ML-r2SCAN+rVV10 gives Sr3CdInGe3Pd (#99) an enthalpy of formation of -0.63 eV per atom.

ML-r²SCAN predicts that the terbium bismuth oxide Tb3BiO6 (#148) has an enthalpy of formation of -3.16 eV per atom.

ML-r2SCAN+rVV10 predicts that Al2InGaSe2S2 (#186) has an enthalpy of formation of -0.84 eV per atom.

ML-r2SCAN+rVV10 predicts that Bi2SiTe5 (P-1) has an enthalpy of formation of -0.14 eV per atom.

ML-r²SCAN gives the La-Pd-In compound LaPdIn4 (#63) an enthalpy of formation of -0.63 eV per atom.

ML-r2SCAN+rVV10 gives KAlHfSiN4 (#11) an enthalpy of formation of -1.42 eV per atom.

ML-HSEsol predicts that Sb2GeO5 (#4) has an enthalpy of formation of -1.46 eV per atom.

ML-r²SCAN gives Cu15PaGe16O48 (#8) an enthalpy of formation of -1.43 eV per atom.

ML-OFR2 predicts that the Hf-Zr-Al-Ni compound Hf3Zr2Al25Ni10 (#38) has an enthalpy of formation of -0.55 eV per atom.

ML-r2SCAN+rVV10 gives C5H9N2O8Sm (C2221) an enthalpy of formation of -1.12 eV per atom.

ML-r2SCAN+rVV10 gives the thallium indium selenide Tl3InSe3 (#2) an enthalpy of formation of -0.55 eV per atom.

ML-r²SCAN gives LiY2SbO6 (#14) an enthalpy of formation of -2.90 eV per atom.